Estimated by a model fitted to DFT

Fm-3m Cu(110) on P4/nmm InBi(001) | ML-estimated r2SCAN+rVV10 | work of separation 1.54 J/m²
cubic PbSe(100) on orthorhombic Te2SO7(010) | ML-estimated r2SCAN+rVV10 | work of separation 0.18 J/m²
fcc Th(111) on cubic RuAl(100) | ML-estimated r2SCAN+rVV10 | work of separation 5.44 J/m²
β-Mo2N(001) on orthorhombic La4O4Se3(100) | ML-estimated r2SCAN+rVV10 (remark: this method failed a lab check: work of separation) | work of separation 1.47 J/m²
CsCl-type HoHg(110) on orthorhombic Sr2PdO3(001) | ML-estimated r2SCAN+rVV10 (remark: this method failed a lab check: work of separation) | work of separation 1.68 J/m²
P63/mmc Hf(10-10) on Pm-3m Sr3SnO(100) | ML-estimated r2SCAN+rVV10 | work of separation 2.17 J/m²
rhombohedral B6As(0001) on orthorhombic BaI2(001) | ML-estimated r2SCAN+rVV10 | work of separation 0.69 J/m²
cubic Ir(110) on hexagonal Nb2GaC(0001) | ML-estimated r2SCAN+rVV10 | work of separation 6.49 J/m²
bcc Mo(100) on hexagonal ZrNi3(0001) | ML-estimated r2SCAN+rVV10 | work of separation 4.16 J/m²
cubic Ir(100) on cubic Ba3SnO(100) | ML-estimated r2SCAN+rVV10 | work of separation 3.06 J/m²
cubic RbCl(100) on cubic RuSi(100) | ML-estimated r2SCAN+rVV10 | work of separation 0.76 J/m²
P4/nmm LaCuOS(001) on Fd-3m ZnGa2O4(100) | ML-estimated r2SCAN+rVV10 | work of separation 1.46 J/m²